Machine-learning estimates, not calculations

estimated r2SCAN+rVV10 run on ZrTe(10-10) (P-6m2) with a NdCd(110) (Pm-3m) overlayer finished: work per unit area to separate the interface into two free surfaces = 1.2 J/m^2
estimated r2SCAN+rVV10 run on Sr(111) on ZrO2(001) (baddeleyite structure) (remark: this method failed a lab check: a work of adhesion's change between two substrates) finished: reversible work per unit area to separate the interface into two free surfaces = 1.4 J/m^2
estimated r2SCAN+rVV10 run on P-3m1 SiTe2(0001) on I4/mmm Ca4As2O(001) (remark: this method failed a lab check: work of separation) finished: work per unit area to separate the interface into two free surfaces = 0.6 J/m^2
estimated r2SCAN+rVV10 run on Er(10-10) (P63/mmc) with an Al(111) (Fm-3m) overlayer finished: work per unit area to separate the interface into two free surfaces = 2.5 J/m^2
estimated r2SCAN+rVV10 run on BaCu2O2(001) (I41/amd) with a NdS2(100) (P21/c) overlayer finished: work per unit area to separate the interface into two free surfaces = 1.3 J/m^2
estimated r2SCAN+rVV10 run on ZrMo2(100) (Fd-3m) with a Cr3C(011) (Pnma) overlayer finished: work per unit area to separate the interface into two free surfaces = 4.9 J/m^2
estimated r2SCAN+rVV10 run on C2/m TiO(201) on Immm V3B4(001) finished: work per unit area to separate the interface into two free surfaces = 3.9 J/m^2
estimated r2SCAN+rVV10 run on Bi2O2Se(101) (I4/mmm) with an Ir4Si5(001) (P21/m) overlayer (remark: this method failed a lab check: work of separation) finished: work per unit area to separate the interface into two free surfaces = 1.2 J/m^2
estimated r2SCAN+rVV10 run on SrCl2(110) (Fm-3m) with a Pt3Ge2(100) (Pnma) overlayer (remark: this method failed a lab check: work of separation) finished: work per unit area to separate the interface into two free surfaces = 0.7 J/m^2
estimated r2SCAN+rVV10 run on CdSe(10-10) (P63mc) with a Cs2ZrCl6(111) (Fm-3m) overlayer finished: work per unit area to separate the interface into two free surfaces = 0.2 J/m^2
estimated r2SCAN+rVV10 run on Y3Ge5(010) (Fdd2) with a Fe(100) (Im-3m) overlayer finished: work per unit area to separate the interface into two free surfaces = 3.1 J/m^2
estimated r2SCAN+rVV10 run on Ni(100) (Fm-3m) with a Fe2B(001) (I4/mcm) overlayer finished: work per unit area to separate the interface into two free surfaces = 5.5 J/m^2
estimated r2SCAN+rVV10 run on Li2ZrF6(10-10) (P-31m) with a Ti3O(10-10) (P-31c) overlayer (remark: this method failed a lab check: work of separation) finished: work per unit area to separate the interface into two free surfaces = 1.2 J/m^2
estimated r2SCAN+rVV10 run on Ni3Sn4(001) (C2/m) with a Cd(10-10) (P63/mmc) overlayer finished: work per unit area to separate the interface into two free surfaces = 1.5 J/m^2
estimated r2SCAN+rVV10 run on Ca3GeO(110) (Imma) with a Sc2C(0001) (P-3m1) overlayer (remark: this method failed a lab check: work of separation) finished: work per unit area to separate the interface into two free surfaces = 1.5 J/m^2
estimated r2SCAN+rVV10 run on Rb2S(111) (Fm-3m) with an Al(111) (Fm-3m) overlayer (remark: this method failed a lab check: work of separation) finished: work per unit area to separate the interface into two free surfaces = 0.3 J/m^2